These calculated values have been blurred a little, so none is exact.

The short answer is that the approximate HSE06 hybrid DFT Ec − ε(0/1−) for Ga on Al's site next to Zr on Al's site in wurtzite AlN (P63mc) is about 0.6 eV.
Applied to a nearest-neighbor Y_Hf–N_O pair in polar orthorhombic HfO2 (Pca21), approximate PBE0 gives the ε(0/2−) − Ev as 2.3 eV.
The association energy for neutral defects (positive if bound) that approximate HSE06 hybrid DFT assigns to N on O's site next to a vacancy of O in alpha-SnO (P4/nmm) is 0.61 eV.
If approximate r2SCAN meta-GGA is used for Be incorporated on Ge or Si sites at the boundary between the Si0.5Ge0.5 layer and the underlying Si(110) (1.19×10¹⁴ per cm²) (remark: the alloy is an ordered stand-in), the resulting E_rel (Si site, Si0.5Ge0.5 interior, main interface site = 0) is about -0.05 eV.
Applied to Ge on Zr's site next to Si on Zr's site in monoclinic ZrO2 (P21/c), approximate HSE06 hybrid DFT gives the metastable Ec − ε(0/1−) as about 1.14 eV.
Property: E_rel (Si site, Si0.5Ge0.5 interior, main interface site = 0); system: S incorporated on Ge or Si sites at the boundary between the Si0.5Ge0.5 layer and the underlying Si(110) (1.19×10¹⁴ per cm²) (remark: the alloy is an ordered stand-in); approximate r2SCAN meta-GGA value: 0.07 eV.
As for the Si-on-Si0.75Ge0.25(001) heterojunction with Se incorporated on an interfacial Ge or Si lattice site (0.83×10¹⁴ per cm²) (remark: the alloy is an ordered stand-in), the interface segregation energy with respect to a bulk-like site in Si0.75Ge0.25 with approximate r2SCAN meta-GGA comes out at 0.05 eV.
The approximate r2SCAN meta-GGA number for the site energy when replacing a host atom in the second silicon atomic layer, with the main interface site taken as zero of Bi incorporated on Ge or Si sites at the boundary between the Si0.75Ge0.25 layer and the underlying Si(110) (1.19×10¹⁴ per cm²) (remark: the alloy is an ordered stand-in) is about -0.05 eV.
Evaluating the Wad (unrelaxed) for monolayer WSe2 on W(100) with approximate r2SCAN+rVV10 gives 1.88 J/m2.
For Si on Al's site next to Te on As's site in zinc-blende AlAs (F-43m), the association energy for Si_Al (q = +1) + Te_As (q = +1) + 2 e⁻ → (Si_Al-Te_As) (q = 0) (positive if bound) at the approximate HSE06 hybrid DFT level of theory is about 1.4 eV.
Approximate HSE06 hybrid DFT predicts the segregation energy from bulk Si for interstitial O at the Si0.5Ge0.5/Si(111) interface (1.95×10¹⁴ per cm²) (remark: the alloy is an ordered stand-in) to be about -0.33 eV.
Our approximate r2SCAN meta-GGA estimate of the activation energy for diffusion (Ea) for V_Ni-mediated Zn_Ni diffusion in fcc Ni is about 2.8 eV.
Note on Se migration by the vacancy mechanism in AlAs (F-43m, zinc-blende, on As's site, paired with a vacancy of As, charge -2): highest solute-jump saddle-point energy Esp with approximate HSE06 hybrid DFT is about 2.4 eV.
